Approximate values from a learned model

According to ML-r2SCAN+rVV10 with HSE06 band edges, Ag(111) on BaO(001) (rock salt structure) has an n-SBH of 2.1 eV.
At the ML-G0W0 with spin-orbit coupling level, FrHg₄Rh₅SeS₁₁ (space group R3̄m, no. 166) shows a predicted band gap of 1.4 eV.
At the ML-DFT (r2SCAN) level, a dilute V solute in Cr (space group Im-3m) shows an enthalpy of solution from the pure element of 0.2 eV.
At the ML-DFT (r2SCAN) level, Ti₀.₆₇Ni₀.₃₃ metallic glass (remark: a learned potential made the glass) shows a formation energy of -0.2 eV atom⁻¹.
At the ML-r2SCAN+D3 level, a-As₀.₄₆Te₀.₂₃Se₀.₂₂Ga₀.₀₉ (remark: a learned potential made the glass) shows a formation energy of 0.0 eV atom⁻¹.
At the ML-r2SCAN+rVV10, averaged at 300 K level, CaAlSbSe (space group R3m, no. 160) shows a ⟨m_h*⟩ of 0.4 m0.
According to ML-DFT (r2SCAN), Fe₀.₇₉B₀.₁₇Mo₀.₀₄ metallic glass (remark: a learned potential made the glass; the modulus is about 15% above a fully relaxed glass's) has a modulus of elasticity of 168 GPa.
At the ML-DFT (r2SCAN) level, Ga and Zn on each other's sites in ZnGa4P4S (space group R3m) (charge: 0) shows an antisite pair formation energy (nearby sites) of 0.4 eV.